## trigonal KZr2Ag3S6 [P-3m1]
ML-r2SCAN results
high-frequency dielectric constant: 7.66

## orthorhombic Cd2MgTe3 [Imm2], Cd self-interstitial, growth conditions giving the lowest defect formation energy
ML-r2SCAN+rVV10 with HSE06 band edges results
remark: further charges may be stable
ΔHf (EF = E_VBM + Eg/2): 1.40 eV

## ZnZr6Br12 [R-3]
ML-r2SCAN results
compression modulus: 22.4 GPa

## Fm-3m CaF2(110) on Fm-3m TiC(100)
ML-r2SCAN+rVV10 results
remark: this method failed a lab check
work of interfacial separation: 0.68 J m⁻²

## (Al2O3)0.331(Y2O3)0.182(SiO2)0.347(Ta2O5)0.14 glass
ML-r2SCAN results
remark: a learned potential made the glass
estimated Eg including tail states: 4.12 eV

## amorphous Ge51Si3Se46
ML-HSE06 results
remark: a learned potential made the glass
estimated band gap excluding tail states: 1.74 eV

## tetragonal W3Mo4Cr (103) [P4/mmm]
an ML model of the study of adsorption in HSE06 (starting from r2SCAN's structures) results
DFT-HSE06 adsorption energy of atomic hydrogen: -0.97 eV

## Fm-3m SrO(100) on R-3m CuCrO2(1-102), fit 2
ML-r2SCAN+rVV10 results
remark: this method failed a lab check
work of interfacial separation: 1.10 J m⁻²

## hexagonal Hf6BAs2 [P-62m]
ML-r2SCAN results
G-modulus: 98 GPa

## Sb40Se7S53 glass (at.%)
ML-r2SCAN+D3 results
remark: a learned potential made the glass
estimated band gap excluding tail states: 1.76 eV

## tetragonal Ta5TiTc2Ag [P4/mmm]
ML-r2SCAN+rVV10 results
estimated VBM–CBM gap: 0.00 eV

## monoclinic Cu3Rh2IrO6 [C2/m], neutral Ir monovacancy, iridium-rich environment
ML-r2SCAN results
defect formation energy: 1.34 eV

## orthorhombic Cd2In2O5 [Ima2]
ML-DD-r2SCANH with spin-orbit coupling results
estimated VBM–CBM gap: 1.92 eV

## monoclinic Sr2GaSiP [P21/m], substitutional Ge impurity at the P site, growth conditions giving the lowest defect formation energy
ML-r2SCAN+rVV10 with HSE06 band edges results
remark: further charges may be stable
ΔHf (EF = E_VBM + Eg/2): 0.90 eV

## Rb2S (111) (Fm-3m) on a NiBr2 (0001) (R-3m) substrate
ML-r2SCAN+rVV10 results
remark: this method failed a lab check
work of interfacial separation: 0.27 J m⁻²

## Sc2SiSe5 [Fddd]
ML-r2SCAN results
ε_elec from r2SCAN: 7.15

## rhombohedral Pt2AuAl4 [R-3m]
ML-r2SCAN results
G-modulus: 45.2 GPa

## W (110) on top of ZnF2 (110)
ML-r2SCAN+rVV10 results
remark: this method failed a lab check
work of separation (WoS): 1.07 J m⁻²

## ScCu on 6H-SiC(0001)
ML-r2SCAN results
specific interfacial energy: 1.00 J m⁻²

## tetragonal SrPdAgMg2 [P4/nmm]
ML-r2SCAN results
compression modulus: 48.8 GPa

## C12H14NiF4N2 [P21/c]
ML-r2SCAN+rVV10 results
mh*: 10.1 m_e

## (BaO)0.49(GeO2)0.33(SiO2)0.18 glass
ML-r2SCAN results
remark: a learned potential made the glass
static dielectric constant: 11.4

## cubic Nb6Si4Mo10PtRh (110) [Pm-3]
ML-r2SCAN results
γ_surf: 2.73 J m⁻²

## trigonal YCuTe2 [P3m1], Te vacancy migration, ion charge: 1, path: the easiest
ML-HSE06 on a learned potential's paths results
E_mig: 1.48 eV